Estimates, from a fitted model

# ML-estimated melting temperature T_m [K]; ML-estimated ΔH_f [eV per atom]; ML-estimated bulk modulus K [GPa]; ML-estimated hardness [GPa]
rhombohedral As2 B2 Ba1 O7 (R32, rhombohedral): 1083 -2.32 47 4.3
B24 V5: 2347 -0.38 230 27
O1 Sc2: 2242 -2.23 120 6.8
O4 Sb1: 745 -0.68 42 4.8
Ag8 Ce1 O6: 1176 -0.84 90 2.0
Ag2 Fe1 Ge1 Se4: 960 -0.29 52 1.8
Hf1 Li1 Zr1: 1387 -0.03 68 1.8
Pd2 Pt1 Sn1: 1583 -0.56 190 2.9
DyErBr6: 1123 -2.16 18 0.75
Cl5 K1 Zn2: 601 -1.66 15 0.73
Ba4 In1 S1 Se5 Tl1: 1397 -1.74 36 1.9
Ce1 Cl11 K5 Rb3: 866 -2.33 17 0.60
Ga1 V1: 1574 -0.30 140 4.6
Cs2 F6 S1: 596 -2.27 13 1.0
Ir3 La2 Sn4: 1784 -0.73 120 5.2
O10 Sr4 Zr3: 2599 -3.59 140 8